Surrogate-model predictions

Q: What does surrogate HSE06 give for a complex of Mo on the Zr site and substitutional Ti on the Zr sublattice in baddeleyite (ZrO2) (remark: shallow levels aren't counted)?
A: The +2/+1 level relative to the VBM is 2.81 eV.

Q: What does ML-HSE06 give for the Cu_i-O_i pair in α-Al2O3 (remark: shallow levels aren't counted)?
A: The +1/0 ionization level above the VBM is 3.74 eV.

Task: estimate the ML-HSE06 result for a complex of a Ti atom occupying a Si site and an extra, interstitial Cu atom in 4H-SiC (remark: shallow levels aren't counted).
Answer: ε(+1/0) above the valence band maximum 2.4 eV